# Machine-learning estimates for known or invented materials

Within ML-r2SCAN, a-Si<sub>0.71</sub>Sr<sub>0.29</sub>O<sub>0.855</sub>N<sub>0.57</sub> (remark: a learned potential made the glass) is found to have a predicted E<sub>g</sub> (with band tails) of 3.27 eV.
Within ML-HSE06, PaOSF (R3m) is found to have a predicted E<sub>gap</sub> of 2.43 eV.
Within ML-RPBE, MgScTa<sub>2</sub>N<sub>4</sub>(10-10) surface (No. 164) is found to have an adsorption energy of CO calculated with the RPBE functional of -1.56 eV.
Within ML-r2SCAN, MnHBr (No. 129) is found to have an effective mass (holes) of 1.87 m_e.
Se<sub>i</sub> in Na<sub>4</sub>Li<sub>6</sub>Ti<sub>5</sub>Se<sub>15</sub> (No. 12) (optimal growth conditions for forming the defect) was studied in ML-r2SCAN with HSE06 band edges (remark: further charges may be stable), where its defect formation energy with E<sub>F</sub> halfway between the VBM and CBM equals 1.14 eV.
Y<sub>2</sub>Cu(SO<sub>4</sub>)<sub>2</sub>(TeO<sub>3</sub>)<sub>2</sub> (No. 2) was studied in ML-r2SCAN and HSE06, where its high-frequency dielectric constant equals 3.23.
Vac<sub>Se</sub> in HfGeSe<sub>6</sub> (No. 12) (optimal growth conditions for forming the defect) was studied in ML-r2SCAN+rVV10 with HSE06 band edges (remark: further charges may be stable), where its defect formation energy with E<sub>F</sub> halfway between the VBM and CBM equals 0.67 eV.
Interstitial H in BaNb2O6 (Pbam) was studied in ML-DD-RSH-CAM (remark: further charges may be stable), where its (0/-) defect level above the top of the valence band equals 4.89 eV.